Estimated by a model fitted to DFT

We ran ML-r2SCAN+rVV10 on FeNi(100) grown on BaB2O4(11-20) (remark: this method failed a lab check: work of separation) and found that its work of separation is 0.76 J m⁻².
When Pm-3m TmIn3(100) on P63/mmc Re(0001) is calculated with ML-r2SCAN+rVV10, the work of separation is 3.27 J m⁻².
We ran ML-r2SCAN+rVV10 on ScS(100) grown on Hf2Te(001) and found that its work of separation is 1.08 J m⁻².
We ran ML-r2SCAN+rVV10 on YPd3(100) grown on SmRh(111) and found that its work of separation is 3.34 J m⁻².